CsKMgH4 (Cmcm) / ML-DFT-r2SCAN / conduction-band effective mass: 0.56 m_0
Be1 F6 Ti1 (No. 166) / ML-r²SCAN+U / conduction-band effective mass: 11.9 m_0
magnesium thiogallate (No. 82) / ML-r²SCAN+rVV10 / conduction-band effective mass: 0.33 m_0
Ba5 Br2 O9 Ru2 (No. 194) / ML-DFT-r2SCAN / conduction-band effective mass: 5.8 m_0
Al3ICl7 (Cm) / ML-r²SCAN+U+rVV10 / conduction-band effective mass: 1.48 m_0
As2 Na4 Sr1 (No. 166) / ML-DFT-r2SCAN / conduction-band effective mass: 0.144 m_0
B2 Gd1 Na3 Se6 (No. 14) / ML-DFT-r2SCAN / conduction-band effective mass: 3.8 m_0
AuV3O9 (C2/c) / ML-DFT-r2SCAN / conduction-band effective mass: 2.26 m_0
Ag1 As1 H6 (No. 163) / ML-DFT-r2SCAN / conduction-band effective mass: 0.46 m_0
La2SiO4 (P1) / ML-DFT-r2SCAN / conduction-band effective mass: 2.31 m_0
Ge3SeS2 (P3m1) / ML-r²SCAN, over all directions / conduction-band effective mass: 0.30 m_0
In1 K2 P2 S7 (No. 12) / ML-r²SCAN+rVV10 / conduction-band effective mass: 1.19 m_0
LiSiPS (I-4m2) / ML-HSE06 with spin-orbit coupling where it matters, over all directions / conduction-band effective mass: 0.37 m_0
C₁₆H₁₀O₂ (No. 67) / ML-r²SCAN+rVV10 / conduction-band effective mass: 3.7 m_0
Ca2Al2SnGe6O18(OH)2·2H2O (P21/c) / ML-DFT-r2SCAN / conduction-band effective mass: 0.44 m_0
Nd6 O14 P1 Ta1 (No. 1) / ML-DFT-r2SCAN / conduction-band effective mass: 2.9 m_0
O3 Sc1 Zr1 (No. 62) / ML-r²SCAN+U / conduction-band effective mass: 2.48 m_0
MgVNbO6 (P-31c) / ML-DFT-r2SCAN / conduction-band effective mass: 3.1 m_0
F1 H11 N2 O3 P8 S1 Sc1 (No. 2) / ML-r²SCAN+rVV10 / conduction-band effective mass: 4.1 m_0
Ba2 Hf1 O6 Ru1 (No. 12) / ML-r²SCAN+U / conduction-band effective mass: 1.40 m_0
Ga4 O4 Se4 Ti1 (No. 12) / ML-DFT-r2SCAN / conduction-band effective mass: 0.54 m_0
Al8 Mg4 O24 Pb3 Zr1 (No. 2) / ML-DFT-r2SCAN / conduction-band effective mass: 0.52 m_0
F8 O1 Ta2 (No. 13) / ML-r²SCAN+rVV10 / conduction-band effective mass: 5.6 m_0
Ra3BAu2O6 (P2221) / ML-DFT-r2SCAN / conduction-band effective mass: 1.51 m_0
C₁₄H₁₅BrN₂O (No. 2) / ML-r²SCAN, without spin-orbit coupling, over all directions / conduction-band effective mass: 6.2 m_0
Pb5H3ClCuN2O2 (Pbcm) / ML-r²SCAN+rVV10 / conduction-band effective mass: 0.61 m_0
Cs1 F1 O3 U1 (No. 11) / ML-DFT-r2SCAN / conduction-band effective mass: 26.3 m_0
C₂H₈B₂F₆LiNO (No. 63) / ML-r²SCAN+rVV10, without spin-orbit coupling, over all directions / conduction-band effective mass: 0.82 m_0
hafnium titanate (No. 119) / ML-DFT-r2SCAN / conduction-band effective mass: 0.81 m_0
CsUTe2 (P21) / ML-r²SCAN+rVV10, without spin-orbit coupling, over all directions / conduction-band effective mass: 0.68 m_0
Ga6Fe2Se2O12F17 (Fdd2) / ML-r²SCAN+U / conduction-band effective mass: 44 m_0
As1 K2 Se2 (No. 62) / ML-r²SCAN+rVV10 / conduction-band effective mass: 1.05 m_0